Estimated by a model fitted to DFT

Fm-3m YSe(100) on Pnma SrZrO3(101) | ML-predicted r2SCAN+rVV10 (remark: this method failed a lab check: work of separation) | work of separation: 1.5 J/m²